Surrogate-model predictions:

Cs4Al3Ge3Nb5O25 [P1]
functional: ML-r2SCAN meta-GGA
electronic dielectric constant: 3.44

K3Rb3Co4Ag2F16 [P-3m1]
functional: ML-r2SCAN+U+rVV10
predicted VBM–CBM gap: 3.02 eV

La4Rh3/AlN(000-1) stack
functional: ML-r2SCAN with HSE06 band edges
remark: this method failed a lab check
n-type Schottky barrier height: 2.76 eV

La5AsTe4 [Amm2]
functional: ML-r2SCAN meta-GGA
predicted VBM–CBM gap: 0.00 eV

Ni4PtSi3 [P4/mmm]
functional: ML-r2SCAN meta-GGA
Drude plasma energy ħΩ_p: 4.49 eV

Ba7H12I2 [P-6], (12-30) facet
functional: ML-r2SCAN meta-GGA
VBM depth below vacuum: 4.64 eV

amorphous La59P32Ta9 oxide
functional: ML-r2SCAN+rVV10
remark: a learned potential made the glass
density: 5.48 g/cm³

C5H8Cu2N4 [Pna21], (320) facet
functional: ML-RPBE
H adsorption energy (RPBE): 0.58 eV

Cs3AgBi2O5 [Cm]
functional: ML-r2SCAN+rVV10
CBM effective mass: 1.38 m0

crystalline Cr on an a-HfSiO4 substrate, with 2 interfacial O atoms per nm²
functional: ML-r2SCAN meta-GGA
remark: a learned potential made the glass; this method failed a lab check
WF_eff: 4.34 eV

non-crystalline Ti0.52La0.26Y0.22OxNy (N/(N+O) = 0.2)
functional: an ML model of a learned potential
density: 5.06 g/cm³

Mg3Ta4O12F2 [R-3m]
functional: ML-r2SCAN meta-GGA
m_h*: 2.92 m0